According to ML-r²SCAN+rVV10, amorphous Zn51Sn24Ge14Mo11 oxide (remark: a learned potential made the glass) has a density of 5.80 g/cm³.

At the ML-r²SCAN+rVV10 level, amorphous In43Sn29Al22Zn6 oxide (remark: a learned potential made the glass) shows a density of 6.07 g/cm³.

According to ML-r²SCAN+rVV10, amorphous Si0.78Ca0.22O1.083N0.464 (remark: a learned potential made the glass) has a density of 2.70 g/cm³.

At the ML-r²SCAN level, amorphous Fe67B18Co8Ti7 (remark: a learned potential made the glass) shows a density of 7.23 g/cm³.

According to ML-r²SCAN+rVV10, amorphous Al36As41Te23 (at.%) (remark: a learned potential made the glass) has a density of 4.55 g/cm³.

At the ML-r²SCAN+rVV10 level, amorphous (ZnO)0.62(SiO2)0.31(GeO2)0.07 (remark: a learned potential made the glass) shows a density of 4.26 g/cm³.

According to ML-r²SCAN, amorphous Ti87P13 (at.%) (remark: a learned potential made the glass) has a density of 4.58 g/cm³.

According to ML-r²SCAN+rVV10, amorphous Si0.64Ca0.18Y0.18O1.323N0.271 (remark: a learned potential made the glass) has a density of 3.18 g/cm³.